Machine-learning estimates, not calculations

compound & symmetry & case & functional & remark & result \\
\hline
α-quartz SiO2 & P3221 & Ge on Si's site next to interstitial vanadium (V, which isn't a vacancy) & ML-predicted HSE06 & - & pairing energy for EF at midgap (positive means attraction) 0.43 eV \\
cubic Y2O3 & Ia-3 & hydrogen atom at an interstitial site beside a hydrogen atom at an interstitial site & ML-estimated HSE06 & - & complex binding energy, H_i(-1) + H_i(-1) → H_i–H_i(-2) -0.29 eV \\
3C-SiC & - & O occupying one C site in the first coordination shell of an extra K atom between lattice sites & ML-predicted HSE06 & shallow levels aren't counted & thermodynamic charge transition level (+3/+2) from the valence band 0.98 eV \\
TiN & - & Ag on N moving with a neighbouring V_N, rock-salt & ML-estimated r2SCAN & - & rate-limiting migration barrier 3.46 eV \\
rhombohedral LaAlO3 & - & single Ca atom replacing Al as a nearest neighbour of the N_O substitutional defect & ML-estimated HSE06 & - & stabilization energy of the pair in Ca_Al(+1) + N_O(+4) → Ca_Al–N_O(+5) 1.14 eV \\
La2O3 & P-3m1 & migration of interstitial P, hexagonal, charge +1 & ML-predicted HSE06 & - & migration barrier 1.29 eV \\
germanium & - & H_i-N_i complex & ML-HSE06 & - & binding energy when E_F lies at the conduction band's bottom 1.64 eV \\
Cu2O & - & Ti_i, q = 0, cuprite & ML-predicted r2SCAN & - & migration barrier 0.89 eV \\